Values estimated by a neural network for possibly hypothetical materials (not first-principles results).

Calculations on a rhombohedral NaScO<sub>2</sub>(0001)/α-BiNbO<sub>4</sub>(010) junction with ML-r2SCAN+rVV10 (remark: this method failed a lab check) yield a work of separation of 1.54 J/m².